Output of a DFT surrogate for known or invented materials.

Within ML-r2SCAN+rVV10 with HSE06 band edges, P21/m HfS3(001) on Fm-3m Rb2PbCl6(111) is found to have a valence offset (film less substrate) of 1.14 eV.
GdTaO4 (001) with a Pb2ZrTiO6 (110) [perovskite (100)] overlayer was studied in ML-r2SCAN+rVV10 with HSE06 band edges (remark: 4f levels left out), where its valence offset (film less substrate) equals 1.54 eV.
Within ML-r2SCAN+rVV10 with HSE06 band edges, InGaAs2 (100) [zincblende (110)] with a Cu2O (110) overlayer is found to have a valence offset (film less substrate) of -0.47 eV.
Ca4P2O (001) with a LaInO3 (001) overlayer was studied in ML-r2SCAN+rVV10 with HSE06 band edges, where its valence offset (film less substrate) equals -2.49 eV.
Ba2BiSbO6 (01-12) with a CsAu (110) overlayer was studied in ML-r2SCAN+rVV10 with HSE06 band edges, where its valence offset (film less substrate) equals 0.70 eV.
Within ML-r2SCAN+rVV10 with HSE06 band edges, TmOI (001) with a GaAs (110) overlayer (remark: 4f levels left out) is found to have a valence offset (film less substrate) of 1.46 eV.
Within ML-r2SCAN+rVV10 with HSE06 band edges, CrN (100) with a RbO (011) overlayer is found to have a valence offset (film less substrate) of 0.28 eV.
Within ML-r2SCAN+rVV10 with HSE06 band edges, SrBi2Ta2O9 (100) with a Mg2Ge (110) overlayer is found to have a valence offset (film less substrate) of 3.28 eV.
P42/nmc ZrO2(001) on Pbca PdS2(001) was studied in ML-r2SCAN+rVV10 with HSE06 band edges, where its valence offset (film less substrate) equals -3.28 eV.
PdS2 (001) with a Bi2GeO5 (100) overlayer was studied in ML-r2SCAN+rVV10 with HSE06 band edges, where its valence offset (film less substrate) equals -2.43 eV.
Within ML-r2SCAN+rVV10 with HSE06 band edges, cubic LaAlO3 (110) with a Mg2Ge (110) overlayer is found to have a valence offset (film less substrate) of 4.22 eV.
ZnGeAs2 (101) with a WS2 (0001) overlayer was studied in ML-r2SCAN+rVV10 with HSE06 band edges, where its valence offset (film less substrate) equals -0.51 eV.